Q: What does ML-r²SCAN give for a-SnSeS (atomic ratio Sn:Se:S = 10:57:33) (remark: a learned potential made the glass)?
A: The static dielectric constant is 7.6.

Q: What does ML-r²SCAN give for a-Nb–Te–O (17.4 at.% Nb, 13.1 at.% Te and 69.6 at.% O) (remark: a learned potential made the glass)?
A: The static dielectric constant is 26.0.

Task: estimate the ML-r²SCAN result for a-P–Zn–Ga–Hf–O (12.4 at.% P, 10.9 at.% Zn, 8.7 at.% Ga, 4.4 at.% Hf and 63.6 at.% O) (remark: a learned potential made the glass).
Answer: static dielectric constant 9.0

Task: estimate the ML-r²SCAN result for amorphous H78Al22 oxynitride with 64% N (remark: a learned potential made the glass).
Answer: static dielectric constant 6.63

Q: What does ML-r²SCAN give for a-Te–Zr–Si–O (21.7 at.% Te, 8.3 at.% Zr, 3.3 at.% Si and 66.7 at.% O) (remark: a learned potential made the glass)?
A: The static dielectric constant is 17.2.

Q: What does ML-r²SCAN give for amorphous Al34In21Se45 (remark: a learned potential made the glass)?
A: The static dielectric constant is 14.5.

Task: estimate the ML-r²SCAN result for a-Ge–B–Sc–Bi–O (18.5 at.% Ge, 8.3 at.% B, 6.5 at.% Sc, 2.9 at.% Bi and 63.7 at.% O) (remark: a learned potential made the glass).
Answer: static dielectric constant 8.7

Task: estimate the ML-r²SCAN result for amorphous Al56Fe44 oxynitride with 60% N (remark: a learned potential made the glass).
Answer: static dielectric constant 13.1

Task: estimate the ML-r²SCAN result for a-GeAsSe (atomic ratio Ge:As:Se = 21:49:30) (remark: a learned potential made the glass).
Answer: static dielectric constant 13.7

Task: estimate the ML-r²SCAN result for a-Ti–La–Hf–O (21.1 at.% Ti, 10.5 at.% La, 3.5 at.% Hf and 64.9 at.% O) (remark: a learned potential made the glass).
Answer: static dielectric constant 26.3

Q: What does ML-r²SCAN give for amorphous Ge16Ag5Se48Si31 (remark: a learned potential made the glass)?
A: The static dielectric constant is 12.2.

Task: estimate the ML-r²SCAN result for a-Zn–Ta–In–O (13.2 at.% Zn, 12.4 at.% Ta, 12.1 at.% In and 62.3 at.% O) (remark: a learned potential made the glass).
Answer: static dielectric constant 17.3

Task: estimate the ML-r²SCAN result for a-TaSbSe (atomic ratio Ta:Sb:Se = 23:29:48) (remark: a learned potential made the glass).
Answer: static dielectric constant 22.7

Q: What does ML-r²SCAN give for a-Lu–Ca–P–O (16.6 at.% Lu, 14.7 at.% Ca, 8.3 at.% P and 60.4 at.% O) (remark: a learned potential made the glass)?
A: The static dielectric constant is 11.9.

Task: estimate the ML-r²SCAN result for a-B–Si–Zr–O (20.6 at.% B, 12.1 at.% Si, 4 at.% Zr and 63.2 at.% O) (remark: a learned potential made the glass).
Answer: static dielectric constant 4.66

Q: What does ML-r²SCAN give for amorphous In80Sn14Ge6 oxide (remark: a learned potential made the glass)?
A: The static dielectric constant is 15.7.